{"formula": "ZrPtGe(100) [Pnma] contact on Ag2BaSnS4(001) [I222]", "xc": "ML-r2SCAN+rVV10 with HSE06 band edges", "remark": "this method failed a lab check", "Schottky barrier Φn [eV]": 0.66}
{"formula": "platinum(111) [Fm-3m] contact on lanthanum tantalate (100) [P21/c]", "xc": "ML-r2SCAN+rVV10 with HSE06 band edges", "remark": "this method failed a lab check", "Schottky barrier Φn [eV]": 1.86}
{"formula": "thorium(111) [Fm-3m] contact on BaAgP(10-10) [P63/mmc]", "xc": "ML-r2SCAN+rVV10 with HSE06 band edges", "remark": "this method failed a lab check", "Schottky barrier Φn [eV]": 0.50}
{"formula": "dysprosium(10-11) [P63/mmc] contact on magnesium orthogermanate (111) [Fd-3m]", "xc": "ML-r2SCAN+rVV10 with HSE06 band edges", "remark": "this method failed a lab check; 4f levels left out", "Schottky barrier Φn [eV]": 0.64}
{"formula": "ScPt(110) [Pm-3m] contact on sodium arsenide (0001) [P63/mmc]", "xc": "ML-r2SCAN+rVV10 with HSE06 band edges", "remark": "this method failed a lab check", "Schottky barrier Φn [eV]": -0.34}
{"formula": "manganese bismuth (10-11) [P63/mmc] contact on AlGaAs2(112) [P-4m2] [zincblende (110)]", "xc": "ML-r2SCAN+rVV10 with HSE06 band edges", "remark": "this method failed a lab check", "Schottky barrier Φn [eV]": 0.99}
{"formula": "ditantalum nitride (0001) [P-31m] contact on Y6WO12(10-11) [R-3]", "xc": "ML-r2SCAN+rVV10 with HSE06 band edges", "remark": "this method failed a lab check", "Schottky barrier Φn [eV]": 0.42}
{"formula": "Cmcm SrSn(001) on R-3m KTbS2(10-11)", "xc": "ML-r2SCAN+rVV10 with HSE06 band edges", "remark": "this method failed a lab check; 4f levels left out", "Schottky barrier Φn [eV]": 0.44}
{"formula": "Co2FeAl(110) [Fm-3m] contact on arsenic triselenide (010) [P21/c], coincidence cell 2", "xc": "ML-r2SCAN+rVV10 with HSE06 band edges", "remark": "this method failed a lab check", "Schottky barrier Φn [eV]": 1.24}
{"formula": "platinum(100) [Fm-3m] contact on magnesium selenide (100) [Fm-3m]", "xc": "ML-r2SCAN+rVV10 with HSE06 band edges", "remark": "this method failed a lab check", "Schottky barrier Φn [eV]": 0.60}
{"formula": "molybdenum dioxide (100) [P42/mnm] contact on Ga2AsP(100) [P-4m2] [zincblende (110)]", "xc": "ML-r2SCAN+rVV10 with HSE06 band edges", "remark": "this method failed a lab check", "Schottky barrier Φn [eV]": 1.35}
{"formula": "Pt3Si(10-1) [C2/m] contact on Ba2HfS4(001) [I4/mmm]", "xc": "ML-r2SCAN+rVV10 with HSE06 band edges", "remark": "this method failed a lab check", "Schottky barrier Φn [eV]": -0.28}
{"formula": "Pmmn RuB2(110) on I4/mmm Ca4As2O(001)", "xc": "ML-r2SCAN+rVV10 with HSE06 band edges", "remark": "this method failed a lab check", "Schottky barrier Φn [eV]": 0.74}
{"formula": "Sc3InN(100) [Pm-3m] contact on dicalcium silicide (011) [Pnma]", "xc": "ML-r2SCAN+rVV10 with HSE06 band edges", "remark": "this method failed a lab check", "Schottky barrier Φn [eV]": 0.33}
{"formula": "R-3m Ti5Al2C3(0001) on F-43m CuI(110)", "xc": "ML-r2SCAN+rVV10 with HSE06 band edges", "remark": "this method failed a lab check", "Schottky barrier Φn [eV]": 0.95}
{"formula": "iron palladium (001) [P4/mmm] contact on Ba2ZnO3(001) [C2/c]", "xc": "ML-r2SCAN+rVV10 with HSE06 band edges", "remark": "this method failed a lab check", "Schottky barrier Φn [eV]": 1.08}